ML estimates for known or invented materials (not first-principles results):

When the Sc(0001)–monolayer WS$_2$ interface is calculated with ML-r2SCAN+rVV10, the unrelaxed work of separation is 2.0 J/m².
When the IrO$_2$(110)–monolayer MoSi$_2$N$_4$ interface is calculated with ML-r2SCAN+rVV10, the unrelaxed work of separation is 0.5 J/m².
When the Cu(110)–monolayer WSe$_2$ interface is calculated with ML-r2SCAN+rVV10, the unrelaxed work of separation is 0.9 J/m².
When the Pt(111)–monolayer MoTe$_2$ interface is calculated with ML-r2SCAN+rVV10, the unrelaxed work of separation is 1.4 J/m².
When monolayer ZrNCl on MoSi2(110) is calculated with ML-r2SCAN+rVV10, the unrelaxed work of separation is 0.4 J/m².
When the Nb$_2$CS$_2$–monolayer PbI$_2$ interface is calculated with ML-r2SCAN+rVV10, the unrelaxed work of separation is 0.2 J/m².
We ran ML-r2SCAN+rVV10 on the Cu$_3$Au(111)–monolayer MoSSe (Se side down) interface and found that its unrelaxed work of separation is 0.7 J/m².
When monolayer ZrS3 on TaS2 is calculated with ML-r2SCAN+rVV10, the unrelaxed work of separation is 0.3 J/m².
When the TiN(100)–monolayer SnSe$_2$ interface is calculated with ML-r2SCAN+rVV10, the unrelaxed work of separation is 1.2 J/m².
We ran ML-r2SCAN+rVV10 on the Cu(100)–monolayer SnS$_2$ interface and found that its unrelaxed work of separation is 3.9 J/m².
We ran ML-r2SCAN+rVV10 on monolayer PbI2 on Os(0001) and found that its unrelaxed work of separation is 0.6 J/m².
When monolayer HfSe2 on Ni(111) is calculated with ML-r2SCAN+rVV10, the unrelaxed work of separation is 1.1 J/m².